Properties predicted by machine learning for materials that may not exist (not calculations)

ML-r2SCAN+rVV10 with HSE06 band edges run on Mg₂Sn(111) (Fm3̄m) deposited on CaMg₂As₂(0001) (P3̄m1) finished: conduction offset (film less substrate) = -0.74 eV
ML-r2SCAN+rVV10 with HSE06 band edges run on CaTiO₃(100) (Pnma) deposited on Cu₂O(111) (Pn3̄m), lattice match 2 finished: conduction offset (film less substrate) = -0.54 eV
ML-r2SCAN+rVV10 with HSE06 band edges run on ZnSe(110) (F4̄3m) deposited on NbFeSb(110) (F4̄3m) finished: conduction offset (film less substrate) = -0.04 eV
ML-r2SCAN+rVV10 with HSE06 band edges run on R-3m RbDyS2(10-14) on P213 ZrOS(110) (remark: 4f levels left out) finished: conduction offset (film less substrate) = 0.30 eV
ML-r2SCAN+rVV10 with HSE06 band edges run on KH(100) (Fm3̄m) deposited on BaSe(100) (Fm3̄m) finished: conduction offset (film less substrate) = 1.11 eV
ML-r2SCAN+rVV10 with HSE06 band edges run on MgO(100) (Fm3̄m) deposited on CaAgP(101̄0) (P6̄2m) finished: conduction offset (film less substrate) = 2.64 eV
ML-r2SCAN+rVV10 with HSE06 band edges run on Cmcm SnSe(010) on F-43m InP(100), fit 2 finished: conduction offset (film less substrate) = -0.52 eV
ML-r2SCAN+rVV10 with HSE06 band edges run on GeTe(111) (Fm3̄m) deposited on FeSe₂(101) (Pnnm) finished: conduction offset (film less substrate) = -0.75 eV
ML-r2SCAN+rVV10 with HSE06 band edges run on SiC₂N₄(110) (Pn3̄m) deposited on BaNiO₃(101̄0) (P6₃/mmc) finished: conduction offset (film less substrate) = 1.55 eV
ML-r2SCAN+rVV10 with HSE06 band edges run on Fdd2 PtF4(010) on P3121 AlAsO4(01-12) finished: conduction offset (film less substrate) = -2.32 eV
ML-r2SCAN+rVV10 with HSE06 band edges run on Ca₂V₂O₇(100) (P1̄) deposited on CsCl(100) (Pm3̄m) finished: conduction offset (film less substrate) = -2.26 eV
ML-r2SCAN+rVV10 with HSE06 band edges run on Sr₂Ta₂O₇(010) (Cmcm) deposited on OsSb₂(110) (Pnnm) finished: conduction offset (film less substrate) = 0.66 eV
ML-r2SCAN+rVV10 with HSE06 band edges run on PbTe(100) (Fm3̄m) deposited on BiGaO₃(001) (Pcca) finished: conduction offset (film less substrate) = -0.27 eV
ML-r2SCAN+rVV10 with HSE06 band edges run on Cu₂HgGeS₄(103) (I4̄2m) deposited on AlInP₂(112) (P4̄m2) [zincblende (110)] finished: conduction offset (film less substrate) = -0.89 eV
ML-r2SCAN+rVV10 with HSE06 band edges run on Fm-3m K2Te(110) on P-4m2 AlInP2(001) [zincblende (100)] finished: conduction offset (film less substrate) = 0.02 eV
ML-r2SCAN+rVV10 with HSE06 band edges run on R-3c CaCO3(21-34) on Fm-3m Na2Se(111) finished: conduction offset (film less substrate) = 1.98 eV